ML-DFT-r2SCAN predicts that YNb2Si2 in I4/mmm has a bulk elastic modulus of 139 GPa. ML-DFT-r2SCAN predicts that the (Au_Al + Al_Au) defect complex in AuAl<sub>16</sub> in Cmcm (charge: 0) has a defect formation energy E<sub>form</sub> of a closely spaced antisite pair of 0.1 eV.